Properties predicted by machine learning for known or invented materials (not first-principles results).

Within ML-DFT-r2SCAN, Mg15Ca16OsO16S16 (space group P1, No. 1) is found to have a largest atomic moment of 1.12 μB.
Within ML-DFT-HSE06, Ba3Sr2Hf2Ge2N10 (space group C2/c, No. 15) is found to have a refractive index of 2.31.